# A fitted model's guesses (not calculations)

Cu5RhZn6 (Cmmm); ML-r²SCAN; real dielectric function ε1(633 nm) -14
AgN2Rh (P4/mmm); ML-r²SCAN; real dielectric function ε1(633 nm) -2
IrSn2Ti8 (Immm); ML-r²SCAN; real dielectric function ε1(633 nm) 2
Ag8Ca3Sb (I4/m); ML-r²SCAN; real dielectric function ε1(633 nm) -10
AsMgZr (Pnma); ML-r²SCAN; real dielectric function ε1(633 nm) 6
AuCu2La (Cmcm); ML-r²SCAN; real dielectric function ε1(633 nm) -6
CuGa2Pt (P-1); ML-r²SCAN; real dielectric function ε1(633 nm) -8
Ag7Cd2 (P-31m); ML-r²SCAN; real dielectric function ε1(633 nm) -17
PdIn4 (P4/mmm); ML-r²SCAN; real dielectric function ε1(633 nm) -21
Li2Sr2Zn15 (R-3m); ML-r²SCAN; real dielectric function ε1(633 nm) -14
Hf2Ni3V (Pmmn); ML-r²SCAN; real dielectric function ε1(633 nm) 1
Ge4In2Pd3Zn3 (Imm2); ML-r²SCAN; real dielectric function ε1(633 nm) -11
As2CsNi2 (C2/m); ML-r2SCAN+rVV10; real dielectric function ε1(633 nm) 0
Ag2Ca2Zn15 (R-3m); ML-r²SCAN; real dielectric function ε1(633 nm) -14
PdRh2Si3 (P212121); ML-r²SCAN; real dielectric function ε1(633 nm) 11
Pd2ZnZr (Fm-3m); ML-r²SCAN; real dielectric function ε1(633 nm) 0
Al4Ca2CuSb3 (P4/mnc); ML-r²SCAN; real dielectric function ε1(633 nm) 8
LaGaO (R-3m); ML-r²SCAN; real dielectric function ε1(633 nm) 7
Mg2Pd5P (Pbam); ML-r²SCAN; real dielectric function ε1(633 nm) -6
Al2Mg4MnRhY (Pm); ML-r²SCAN; real dielectric function ε1(633 nm) -5
Cu2GaLa (R3m); ML-r²SCAN; real dielectric function ε1(633 nm) -6
Zr5GeRh3 (P63/mcm); ML-r²SCAN; real dielectric function ε1(633 nm) -1
Cu6Ir2NdPr3Si8 (R3m); ML-r²SCAN; real dielectric function ε1(633 nm) 2
Cu3HfSc2 (Cmm2); ML-r²SCAN; real dielectric function ε1(633 nm) -3